Within ML-HSE06 on a learned potential's paths, H hopping between interstitial positions in hydrated lime (P-3m1, #164) (ion charge: 3, path: the easiest) is found to have a diffusion barrier of 0.3 eV. The (211) surface of W3Ge (Pm-3n) was studied in ML-DFT-r2SCAN, where its E_vac − E_F equals 4.4 eV. a C21H15FO2(001) slab (P21, #4) (from the bulk band edges) was studied in ML-r²SCAN+rVV10, where its ionization energy equals 5.4 eV. baryte-structured BaSO4(001) covered by Sn(100) was studied in ML-r²SCAN+rVV10 with HSE06 band edges, where its barrier height Φ_Bn equals 4.2 eV. Within ML-DFT-r2SCAN, La12Mg2Zr19In15 (P4/mmm, #123) is found to have a modulus of rigidity (G) of 35 GPa. a lanthanum(III) hydride(10-10) slab (P63cm, #185) (from the bulk band edges) was studied in ML-DFT-r2SCAN, where its ionization energy equals 3.0 eV. Within ML-DFT-r2SCAN, amorphous As93Sc7 oxide (remark: a learned potential made the glass) is found to have a formation energy of -1.9 eV/atom. Within ML-DFT-r2SCAN, LiSi8As3 (P21/m, #11) is found to have a hole mass of 0.5 m0.